orthorhombic BaTiO3(100) grown on monoclinic SrGa4O7(001); ML-r2SCAN+rVV10 (remark: this method failed a lab check); ideal work of separation: 2.0 J/m^2
As4Se3S3 (space group P6_422); ML-r2SCAN+rVV10 (remark: without LO-TO splitting); highest-frequency Γ mode without LO–TO splitting: 353 cm⁻¹